Values estimated by a neural network (not simulated directly):

[ML-r²SCAN+rVV10] TiIn2Ag4Bi2Te6 [C2/c]: vibrational contribution to the free energy at 1000 K = -567 meV atom⁻¹
[ML-r²SCAN+rVV10] iridium triiodide (IrI3) [C2/m, monoclinic]: vibrational contribution to the free energy at 1000 K = -505 meV atom⁻¹
[ML-DFT (r2SCAN)] Al11Mn4 [P-1, triclinic]: vibrational contribution to the free energy at 1000 K = -271 meV atom⁻¹
[ML-r²SCAN+U] spinel calcium chromite: vibrational contribution to the free energy at 1000 K = -174 meV atom⁻¹
[ML-DFT (r2SCAN)] thulium pentaphosphide (TmP5) [P21/m, monoclinic]: vibrational contribution to the free energy at 1000 K = -285 meV atom⁻¹
[ML-r²SCAN+U] AlMn2ZnO6 [P1, triclinic]: vibrational contribution to the free energy at 1000 K = -170 meV atom⁻¹
[ML-r²SCAN+U] Cr2VO7P [Cm, monoclinic]: vibrational contribution to the free energy at 1000 K = -163 meV atom⁻¹
[ML-DFT (r2SCAN)] LiFe3 [Pm-3n, cubic]: vibrational contribution to the free energy at 1000 K = -301 meV atom⁻¹